Approximate values from a learned model for materials that may not exist.

KNbO₃/Ba₀.₅Sr₀.₅HfO₃ (substrate: KTaO₃(001))
functional: an ML model of a dielectric-dependent hybrid + spin-orbit coupling
remark: this method failed a lab check
valence band lineup (KNbO₃ measured from Ba₀.₅Sr₀.₅HfO₃): 0.3 eV

β-Al₀.₇₅In₀.₂₅GaO₃/β-Al₁.₅In₀.₂₅Ga₀.₂₅O₃ (substrate: β-Al₀.₅Ga₁.₅O₃(010))
functional: an ML model of a dielectric-dependent hybrid + spin-orbit coupling
remark: this method failed a lab check
valence band lineup (β-Al₀.₇₅In₀.₂₅GaO₃ measured from β-Al₁.₅In₀.₂₅Ga₀.₂₅O₃): 0.2 eV

YInO₃/AgNbO₃ (substrate: BaSn₀.₇₅Ti₀.₂₅O₃(001))
functional: an ML model of a dielectric-dependent hybrid + spin-orbit coupling
remark: this method failed a lab check
valence band lineup (YInO₃ measured from AgNbO₃): -0.7 eV

KNbO₃/Ba₀.₅Sr₀.₅GeO₃ (substrate: CaTiO₃(001))
functional: an ML model of a dielectric-dependent hybrid + spin-orbit coupling
remark: this method failed a lab check
valence band lineup (KNbO₃ measured from Ba₀.₅Sr₀.₅GeO₃): -0.4 eV

SrHfO₃/Ba₀.₅Ca₀.₅HfO₃ (substrate: PbZrO₃(001))
functional: an ML model of a dielectric-dependent hybrid + spin-orbit coupling
remark: this method failed a lab check
valence band lineup (SrHfO₃ measured from Ba₀.₅Ca₀.₅HfO₃): 0.0 eV

PbTiO₃/K₀.₅Na₀.₅NbO₃ (substrate: YLuO₃(001))
functional: an ML model of a dielectric-dependent hybrid + spin-orbit coupling
remark: this method failed a lab check
valence band lineup (PbTiO₃ measured from K₀.₅Na₀.₅NbO₃): 0.9 eV

β-Al0.75Ga1.25O3/β-Al0.5In0.25Ga1.25O3 on β-Al0.5Ga1.5O3(001)
functional: an ML model of a dielectric-dependent hybrid + spin-orbit coupling
remark: this method failed a lab check
valence band lineup (β-Al₀.₇₅Ga₁.₂₅O₃ measured from β-Al₀.₅In₀.₂₅Ga₁.₂₅O₃): -0.1 eV

Ca₀.₅Pb₀.₅Zr₀.₅Hf₀.₅O₃/BaZr₀.₇₅Ge₀.₂₅O₃ (substrate: CaZrO₃(001))
functional: an ML model of a dielectric-dependent hybrid + spin-orbit coupling
remark: this method failed a lab check
valence band lineup (Ca₀.₅Pb₀.₅Zr₀.₅Hf₀.₅O₃ measured from BaZr₀.₇₅Ge₀.₂₅O₃): 1.4 eV

LaAl₀.₇₅Lu₀.₂₅O₃/PbHfO₃ (substrate: GdScO₃(001))
functional: an ML model of a dielectric-dependent hybrid + spin-orbit coupling
remark: this method failed a lab check
valence band lineup (LaAl₀.₇₅Lu₀.₂₅O₃ measured from PbHfO₃): -0.5 eV

LaInO₃/SrZrO₃ (substrate: SrZrO₃(001))
functional: an ML model of a dielectric-dependent hybrid + spin-orbit coupling
remark: this method failed a lab check
valence band lineup (LaInO₃ measured from SrZrO₃): 0.7 eV

BaHf₀.₅Ge₀.₅O₃/SrSnO₃ (substrate: Ba₀.₅Pb₀.₅Sn₀.₅Ti₀.₅O₃(001))
functional: an ML model of a dielectric-dependent hybrid + spin-orbit coupling
remark: this method failed a lab check
valence band lineup (BaHf₀.₅Ge₀.₅O₃ measured from SrSnO₃): 0.4 eV

SrTiO₃/Sr₀.₅Pb₀.₅TiO₃ (substrate: Ba₀.₅Pb₀.₅SnO₃(001))
functional: an ML model of a dielectric-dependent hybrid + spin-orbit coupling
remark: this method failed a lab check
valence band lineup (SrTiO₃ measured from Sr₀.₅Pb₀.₅TiO₃): -0.4 eV

Ba₀.₅Sr₀.₅TiO₃/LaYO₃ (substrate: BiScO₃(001))
functional: an ML model of a dielectric-dependent hybrid + spin-orbit coupling
remark: this method failed a lab check
valence band lineup (Ba₀.₅Sr₀.₅TiO₃ measured from LaYO₃): 0.5 eV

Ba₀.₅Sr₀.₅Ti₀.₅Ge₀.₅O₃/Sr₀.₅Pb₀.₅HfO₃ (substrate: GdScO₃(001))
functional: an ML model of a dielectric-dependent hybrid + spin-orbit coupling
remark: this method failed a lab check
valence band lineup (Ba₀.₅Sr₀.₅Ti₀.₅Ge₀.₅O₃ measured from Sr₀.₅Pb₀.₅HfO₃): -0.8 eV

Ba₀.₅Sr₀.₅ZrO₃/La₀.₅Bi₀.₅ScO₃ (substrate: Ba₀.₅Sr₀.₅HfO₃(001))
functional: an ML model of a dielectric-dependent hybrid + spin-orbit coupling
remark: this method failed a lab check
valence band lineup (Ba₀.₅Sr₀.₅ZrO₃ measured from La₀.₅Bi₀.₅ScO₃): -1.1 eV

LaSc₀.₅In₀.₅O₃/BaZr₀.₅Sn₀.₅O₃ (substrate: KTaO₃(001))
functional: an ML model of a dielectric-dependent hybrid + spin-orbit coupling
remark: this method failed a lab check
valence band lineup (LaSc₀.₅In₀.₅O₃ measured from BaZr₀.₅Sn₀.₅O₃): 0.6 eV